Approximate values from a learned model for known or invented materials.

We ran ML-r2SCAN+U on the (10-1) face of CaBaSiO<sub>4</sub> [P-1] (from the bulk band edges) and found that its IP is 4.97 eV.
When ScMg<sub>8</sub>Pt<sub>6</sub> [R-3] is calculated with ML-r2SCAN, the predicted energy band gap is 0.00 eV.
When AgYW2O8 [I-4] (at 300 K) is calculated with ML-r2SCAN, the lattice contribution to thermal conductivity in the isotopically pure limit is 1.89 W m-1 K-1.
When the crystalline ScWN<sub>2</sub>–a-ZrO<sub>2</sub> interface is calculated with ML-r2SCAN (remark: a learned potential made the glass), the unrelaxed interfacial separation energy per unit area is 2.60 J/m^2.
When BiAlP<sub>2</sub>O<sub>8</sub> [P-3m1] is calculated with ML-r2SCAN, the average electron effective mass is 0.89 m_0.
We ran ML-r2SCAN+rVV10 on bilayer Zr2PS2 (remark: this method failed a lab check) and found that its interlayer separation energy is 0.327 J/m^2.
We ran ML-r2SCAN on an ErGa<sub>2</sub>/GaP(110) Schottky junction and found that its specific interfacial energy is 0.48 J/m^2.
When an oxygen vacancy in samarium vanadate [P2<sub>1</sub>/c] is calculated with ML-DD-RSH-CAM (remark: further charges may be stable; 4f levels left out), the (+1/0) level relative to the valence band maximum is 5.31 eV.